Machine-learning estimates, not calculations

* Fm-3m Pb(110) on R-3 CaMgC2O6(10-11): surrogate r²SCAN+rVV10 (remark: this method failed a lab check: work of separation) ideal work of separation 0.3 J m-2
* Sc3InN(100)/ZrIr3(100) interface: surrogate r²SCAN+rVV10 ideal work of separation 4.7 J m-2
* NiGe(101)/FeCo(110) interface: surrogate r²SCAN+rVV10 ideal work of separation 3.7 J m-2
* Pt3Ge(101)/AlP(110) interface: surrogate r²SCAN+rVV10 (remark: this method failed a lab check: work of separation) ideal work of separation 2 J m-2